ML estimates for materials that may not exist

[ML-DFT-r2SCAN] LaScCu2Pd2 (space group P1): compression modulus = 97 GPa
[ML-DFT-r2SCAN] CaCu2Hf2 (space group No. 12): compression modulus = 73 GPa
[ML-r²SCAN+rVV10, quasi-harmonic to first order] C6In (space group No. 191): mean linear thermal expansion coefficient at room temperature from r2SCAN = 11.0 ×10⁻⁶ K⁻¹
[ML-r²SCAN+rVV10] Sn(100)/monolayer MoTe2 contact: work of separation without relaxation = 0.42 J/m2